Approximate values from a learned model for known or invented materials

ML-r²SCAN + SOC run on silver tetraiodocadmate (Fdd2, no. 43) finished: r2SCAN gap with the coupling = 2.10 eV
ML-r²SCAN + SOC run on As2 B4 Cu1 H5 S3 (P2₁/c, no. 14) finished: r2SCAN gap with the coupling = 2.27 eV
ML-r²SCAN + SOC run on Ba14 Ge7 O45 Sb2 Ti7 (P1̄, no. 2) finished: r2SCAN gap with the coupling = 2.57 eV
ML-r²SCAN + SOC run on Ce1 Na8 Sb4 (Fd3̄m, no. 227) finished: r2SCAN gap with the coupling = 0.56 eV
ML-r²SCAN + SOC run on Ca2Mg2GeSe5 (I4) finished: r2SCAN gap with the coupling = 2.01 eV
ML-r²SCAN + SOC run on As2 Ba1 Cu2 Na3 (Pm, no. 6) finished: r2SCAN gap with the coupling = 0.35 eV
ML-r²SCAN + SOC run on I4 Na10 O3 (I4/mmm, no. 139) finished: r2SCAN gap with the coupling = 2.93 eV
ML-r²SCAN + SOC run on Ge1 La2 N5 Nb1 (Cmc2₁, no. 36) finished: r2SCAN gap with the coupling = 0.78 eV
ML-r²SCAN + SOC run on Cs3RbCd12O14 (P42/mnm) finished: r2SCAN gap with the coupling = 0.71 eV
ML-r²SCAN + SOC run on Cs1 Ga2 H8 Na1 (R3̄, no. 148) finished: r2SCAN gap with the coupling = 5.45 eV
ML-r²SCAN + SOC run on Ca1 K2 O8 S2 (R3̄m, no. 166) finished: r2SCAN gap with the coupling = 6.78 eV
ML-r²SCAN + SOC run on P2 S1 Te2 (R3m, no. 160) finished: r2SCAN gap with the coupling = 0.58 eV